Estimated by a model fitted to DFT

film of TaSe<sub>3</sub>(10-2) on Rb<sub>2</sub>SnCl<sub>6</sub>(100) / estimated r2SCAN+rVV10 (remark: this method failed a lab check: work of separation) / ideal work of separation: 0.2 J/m2
film of ScRh<sub>3</sub>(111) on GaP(110) / estimated r2SCAN+rVV10 (remark: this method failed a lab check: work of separation) / ideal work of separation: 2.7 J/m2
film of TaNi<sub>2</sub>(112) on CsBr(110) / estimated r2SCAN+rVV10 (remark: this method failed a lab check: work of separation) / ideal work of separation: 0.8 J/m2
Pm-3m ScPt3(111) on Pm-3n V3Ge(111) / estimated r2SCAN+rVV10 / ideal work of separation: 4.1 J/m2
Al(001)/CaCO<sub>3</sub>(10−14) / estimated r2SCAN+rVV10 (remark: this method failed a lab check: a work of adhesion's change between two substrates) / ideal work of separation: 0.5 J/m2
film of Al(110) on Cs<sub>2</sub>O(0001) / estimated r2SCAN+rVV10 (remark: this method failed a lab check: work of separation) / ideal work of separation: 0.3 J/m2
film of fcc Co(110) on LiGa(110) / estimated r2SCAN+rVV10 / ideal work of separation: 3.2 J/m2
film of YZn(110) on NbTe<sub>4</sub>(100) / estimated r2SCAN+rVV10 / ideal work of separation: 1.8 J/m2
Be(0001)/Al-terminated V<sub>2</sub>AlC(0001) / estimated r2SCAN+rVV10 (remark: this method has passed no lab check, and failed one on pairs that react) / ideal work of separation: 2.6 J/m2
film of SrGeTeO<sub>6</sub>(0001) on hexagonal BN(0001) / estimated r2SCAN+rVV10 / ideal work of separation: 0.3 J/m2
film of Sc<sub>2</sub>O<sub>3</sub>(110) on ErAuSn(110) / estimated r2SCAN+rVV10 / ideal work of separation: 1.7 J/m2
film of TiB(101) on Cu<sub>2</sub>MgSiS<sub>4</sub>(010) / estimated r2SCAN+rVV10 (remark: this method failed a lab check: work of separation) / ideal work of separation: 2.2 J/m2
film of PdCoO<sub>2</sub>(01-15) on TaGe<sub>2</sub>(0001) / estimated r2SCAN+rVV10 / ideal work of separation: 3 J/m2
Al(111)/Mo<sub>2</sub>N(101) / estimated r2SCAN+rVV10 (remark: this method has passed no lab check, and failed one on pairs that react) / ideal work of separation: 3.1 J/m2
Pm-3m ZrRh3(100) on P21/m ZrS3(001) / estimated r2SCAN+rVV10 (remark: this method failed a lab check: work of separation) / ideal work of separation: 2.3 J/m2
film of LuIr<sub>2</sub>(110) on Ta<sub>2</sub>N(10-10) / estimated r2SCAN+rVV10 / ideal work of separation: 4.4 J/m2
Ca(111)/PbF<sub>2</sub>(111) / estimated r2SCAN+rVV10 (remark: this method failed a lab check: a work of adhesion's change between two substrates) / ideal work of separation: 1.1 J/m2
film of Mo<sub>3</sub>Ga(100) on Ru<sub>4</sub>Si<sub>3</sub>(001) / estimated r2SCAN+rVV10 / ideal work of separation: 4.6 J/m2
film of Be(0001) on Cu<sub>3</sub>TaTe<sub>4</sub>(110) / estimated r2SCAN+rVV10 (remark: this method failed a lab check: work of separation) / ideal work of separation: 0.7 J/m2
film of Ni(100) on Pd<sub>7</sub>Se<sub>4</sub>(010) / estimated r2SCAN+rVV10 / ideal work of separation: 2.9 J/m2
P63/mmc Os(0001) on Pnma IrSi(011) / estimated r2SCAN+rVV10 / ideal work of separation: 4.1 J/m2
film of PdCu<sub>3</sub>(100) on InBi(001) / estimated r2SCAN+rVV10 / ideal work of separation: 1.6 J/m2
film of Li(100) on MgF<sub>2</sub>(101) / estimated r2SCAN+rVV10 (remark: this method failed a lab check: work of separation) / ideal work of separation: 0.8 J/m2
Sc(0001) on ZrN(110) (rock salt structure) / estimated r2SCAN+rVV10 (remark: this method has passed no lab check, and failed one on pairs that react) / ideal work of separation: 3.7 J/m2